Every entry in this file is a machine-learned estimate of what the listed functional would return, not a calculated or measured result. Some random noise has been added.

For a system consisting of Zn on Si(001) with the Mn_i defect at the interface (remark: an idealized interface), the ML-predicted r2SCAN segregation energy is -1.4 eV.
Density functional theory with ML-predicted r2SCAN puts the segregation energy for an interface between Er5Si3 and Ge(111) containing one In atom in place of a host Ge atom (remark: an idealized interface) at -1.0 eV.
In the case of the W interstitial placed at the Cu (fcc)-on-Ge(110) interface (remark: an idealized interface), the best-site segregation energy (interface minus semiconductor interior) from ML-predicted r2SCAN is -2.2 eV.
For the first-neighbour pair formed by a single P atom replacing Hf and a single W interstitial in hafnon, HfSiO4, the pair binding strength (energy by which the neutral pair lies below its separate neutral constituents) at the ML-predicted HSE06 level of theory is 4.6 eV.
At the ML-predicted HSE06 level, the pair stabilization energy (energy saved by combining two neutral defects into a neutral complex) for a single Ga atom replacing In adjacent to W at an interstitial site in In2O3 is 1.4 eV.
In ML-predicted HSE06, the defect-pair binding energy (all species neutral, positive for attraction) associated with a complex of interstitial F and substitutional Nb on the Ge site at nearest-neighbour separation in Ge (Fd-3m) is 2.0 eV.
We report the ML-predicted HSE06 association energy (energy released on pairing, with all species neutral) for an interstitial Pd atom as a nearest neighbour of the Pt_i defect in SiGe (F-43m) as 1.1 eV.
Here the best-site segregation energy (interface minus semiconductor interior) for substitutional C on the Ge site in the interfacial region of Ni2Ge/Ge(001) (remark: an idealized interface) is given by ML-predicted r2SCAN as -0.93 eV.
The ML-predicted r2SCAN number for the impurity-modified work of separation of Ag(111) on Ti-ended Ti5Si3(10-11) (Mn5Si3 structure) with 2.5 O atoms per square nanometre between them (remark: not checked against measurements) is about 1.37 J/m².
[ML-predicted r2SCAN+rVV10] The impurity-modified work of separation for the Ba(110)-on-Zr-ended ZrB2(0001) (aluminium diboride structure) interface carrying Cl at 3.8 atoms per nm² (remark: this method has passed no lab check, and failed one on pairs that react) is about 1.1 J/m2.
Here the bulk-to-interface transfer energy (dopant energy at the best interface site minus that in the semiconductor) for Zn substituting for Si where Gd5Si3 (relaxed from COD 1533596) meets Si(111) (remark: an idealized interface) is given by ML-predicted r2SCAN as -1.87 eV.
According to ML-predicted r2SCAN, the minimum segregation energy (interface minus semiconductor interior, at the most favourable site) for Zn substituting for Ge at the boundary between Ge(001) and a film of Ti5Ge3 (remark: an idealized interface) equals -0.9 eV.
The ML-predicted r2SCAN functional places the best-site segregation energy (interface minus semiconductor interior) for the Pd interstitial at the Si(111) face beneath a layer of Mo (remark: an idealized interface) at -2.2 eV.
At the ML-predicted r2SCAN level, the interface segregation energy (referenced to the dopant inside the semiconductor, negative if the best interface site attracts it) for an interface between Pt and Ge(110) containing one Ga atom in place of a host Ge atom (remark: an idealized interface) is -1.0 eV.
System: the Na_i defect next to F occupying one O site in cuprite Cu2O; functional: ML-predicted HSE06; association energy (energy released on pairing, with all species neutral): about 1.47 eV.
We consider an interstitial Co atom bound to a vacancy decorated with two Ga on adjacent substitutional sites in Si (Fd-3m), for which the ML-predicted HSE06 neutral-interstitial binding energy is 2.3 eV.
The ML-predicted HSE06 functional places the neutral binding energy (referenced to the two isolated neutral defects, positive if pairing is favoured) for Nb substituting for Ga paired with the Ba_Ga substitutional defect at nearest-neighbour distance in GaP at 2.5 eV.
Evaluating the neutral-pair binding energy (positive when the pair is more stable than its separate neutral parts) for Zr at a site normally held by Si paired with the Ag interstitial at nearest-neighbour distance in SiGe, ordered as zinc blende (the real alloy is random) with ML-predicted HSE06 gives 1.7 eV.
